{"formula": "Mn3Si", "sg": "Pm-3n", "case": "(111) surface", "xc": "an ML model of the study of adsorption in HSE06 (starting from r2SCAN's structures)", "ΔE_ads(OH) at the HSE06 level [eV]": -1.14}
{"formula": "Br4 I1 Li5", "sg": "R-3m", "case": "(10-17) facet", "xc": "ML-r²SCAN", "valence band maximum below the vacuum level [eV]": 6.10}
{"formula": "Cs2ScF5", "sg": "P4/mmm", "case": "(001) surface", "xc": "ML-r²SCAN", "valence band maximum below the vacuum level [eV]": 6.26}
{"formula": "Hf2TiW3", "sg": "I212121", "xc": "ML-r²SCAN", "E_form [eV/atom]": -0.03}
{"formula": "interface of Zn0.5625Cd0.4375Se with GaSb, pseudomorphic on Zn0.375Cd0.625Se(001)", "xc": "ML-HSE06+SOC", "remark": "this method failed a lab check", "barrier height for electrons going from Zn0.5625Cd0.4375Se to GaSb [eV]": 0.58}
{"formula": "Cr2 Cs1 Cu3 Mg1 S7", "sg": "Cc", "case": "(130) facet", "xc": "ML-r²SCAN", "surface energy σ [J/m²]": 0.39}
{"formula": "Ag1 Cr1 Mg1 Te3", "sg": "Pmmm", "xc": "ML-r2SCAN+rVV10", "E_form [eV/atom]": -0.47}
{"formula": "Ni1 Pt2 Sr3", "sg": "Cmcm", "case": "neutral missing Ni atom (VNi), Ni-rich", "xc": "ML-r²SCAN", "E_f [eV]": 0.27}